Formula & Symmetry & Method & G-modulus [GPa] \\
\hline
Au$_6$Co$_3$FeGa$_{24}$V$_2$ & Pm-3m & ML-r²SCAN & 42.7 \\
AuCu$_{72}$Si$_{23}$ & P-6m2 & ML-r²SCAN & 56 \\
Mg$_2$YLa$_2$ & I4/mmm & ML-r²SCAN & 20.5 \\
In$_{12}$Sr$_7$BaSb$_4$As$_{16}$ & P-4m2 & ML-r²SCAN & 26.4 \\
RuNiCrMo & Pmmm & ML-r²SCAN & 114 \\
Zn$_5$Sn$_2$Ho$_4$ & P2/m & ML-r²SCAN & 39.2 \\
AcAlH6 & R-3m & ML-r²SCAN & 43.1 \\
Cr$_3$Na$_2$Li$_2$O$_{10}$ & I4/mmm & ML-r²SCAN & 27.0 \\
Ni$_7$CaBa$_8$F$_{32}$ & P1 & ML-r2SCAN+U & 28.8 \\
Hf6Ti3C & P63/mcm & ML-r²SCAN & 66 \\
InIr$_4$Ti$_3$ & Im-3m & ML-r²SCAN & 68 \\
Ca2Lu4Hf2PdSe14 & C2/c & ML-r²SCAN & 19.8 \\
Tb$_3$ThSi$_2$Ni$_2$Sn & P-62m & ML-r2SCAN+rVV10 & 47.5 \\
Gd$_3$Li$_3$Na$_2$K$_3$F$_{21}$ & P2$_1$/c & ML-r²SCAN & 21.5 \\
Zn$_3$ZrHf$_2$F$_{18}$ & Pbam & ML-r²SCAN & 34.6 \\
WAu$_2$GeO$_6$ & P1 & ML-r2SCAN+U & 32.3 \\
HfPa2InSe2 & I4 & ML-r2SCAN+rVV10 & 46.0 \\
MnCu$_2$GeO$_4$ & C222 & ML-r2SCAN+U & 22.4 \\
YAgSe$_2$ & Cc & ML-r2SCAN+rVV10 & 24.3 \\
TiGa$_3$Fe$_3$SiAg$_5$ & P6$_3$/mmc & ML-r²SCAN & 38.6 \\
CuNOF$_4$ & C2/m & ML-r2SCAN+rVV10 & 17.1 \\
Zr$_3$Se & Cmcm & ML-r2SCAN+rVV10 & 55 \\
Pd$_2$Cu$_3$Pt$_3$ & Cm & ML-PBEsol & 69 \\
AgCa$_2$Sb$_3$O$_{10}$ & Amm2 & ML-r²SCAN & 63 \\